Learned estimates of DFT results for materials that may not exist (not calculations):

compound, space group, method, coefficient of direct absorption for 589 nm light [per μm]
BaCu5P9, #7, ML-r2SCAN shifted to the HSE06 gap, 12
K3SrPb2F9, P21/c, ML-r2SCAN shifted to the HSE06 gap, 0
Pb2TcF8, C2/m, ML-r2SCAN shifted to the HSE06 gap, 0
ZnAu2F8, P4/mcc, ML-r2SCAN shifted to the HSE06 gap, 0
CuSb2F12, P-1, ML-r2SCAN+rVV10 shifted to the HSE06 gap, 0
Pu2InP12S9I3, #64, ML-r2SCAN+rVV10 shifted to the HSE06 gap, 0
Fe4I8BrCl3, #29, ML-r2SCAN+U+rVV10 shifted to the HSE06 gap, 3
Fr2ReSCl5, #107, ML-r2SCAN+rVV10 shifted to the HSE06 gap, 0
Be2AlO2N, #156, ML-r2SCAN shifted to the HSE06 gap, 0
Ca2MnAs2, #72, ML-r2SCAN shifted to the HSE06 gap, 2
CsTlO2, R-3m, ML-r2SCAN shifted to the HSE06 gap, 0
Ba2YNbO6, #225, ML-r2SCAN shifted to the HSE06 gap, 0
La(SO4)I, #14, ML-r2SCAN shifted to the HSE06 gap, 0
Rb2Mo2O7, #12, ML-r2SCAN+rVV10 shifted to the HSE06 gap, 0
CsInZrF6, #163, ML-r2SCAN shifted to the HSE06 gap, 0
Na2TlYF8, #47, ML-r2SCAN shifted to the HSE06 gap, 0
Na2AgScF6, #146, ML-r2SCAN shifted to the HSE06 gap, 0
VTiF5, #15, ML-r2SCAN+U shifted to the HSE06 gap, 0
TlSrVS4, #11, ML-r2SCAN+rVV10 shifted to the HSE06 gap, 0
CsPS2N2H4, #96, ML-r2SCAN shifted to the HSE06 gap, 0
TlHCl2, I4/mcm, ML-r2SCAN+rVV10 shifted to the HSE06 gap, 0
CaCoI2Br2O12, #15, ML-r2SCAN+U shifted to the HSE06 gap, 0
Si8H12N2O4, #2, ML-r2SCAN+rVV10 shifted to the HSE06 gap, 0
BaBrF, P4/nmm, ML-r2SCAN+rVV10 shifted to the HSE06 gap, 0
SrCaSe2, #166, ML-r2SCAN+rVV10 shifted to the HSE06 gap, 0
RbInSnBr6, #149, ML-r2SCAN+rVV10 shifted to the HSE06 gap, 0
La8Ge3Sb4Se2S19, #60, ML-r2SCAN+rVV10 shifted to the HSE06 gap, 1
LiBiSb2P2O12, P-1, ML-r2SCAN shifted to the HSE06 gap, 0
Co3MoW2O9F6, P21, ML-r2SCAN+U shifted to the HSE06 gap, 0
Sr3In2(WO3)6, R-3c, ML-r2SCAN shifted to the HSE06 gap, 7
Cs4ZrO4, P-1, ML-r2SCAN shifted to the HSE06 gap, 0
Ag2PdF4, #14, ML-r2SCAN shifted to the HSE06 gap, 0